| Compound | Space group | Method | Rms Fermi velocity [×10⁵ m/s] |
|---|---|---|---|
| ZrTiV2N4 | P2/m | ML-r2SCAN | 3.06 |
| orthorhombic Ga$_{20}$Mn$_3$Ti$_9$Ba$_4$ | #65 | ML-r2SCAN | 2.58 |